ML estimates for real and hypothetical materials.

[ML-r²SCAN+rVV10] CrB₄(100) (Pnnm)/NaBr(100) (Fm3̄m) interface (remark: this method failed a lab check): work of separation = 0.78 J/m²
[ML-r²SCAN+rVV10] Sc₂Si₂O₇(110) (C2/m)/NdNbO₄(221̄) (C2/c) interface, lattice match 2 (remark: this method failed a lab check): work of separation = 1.74 J/m²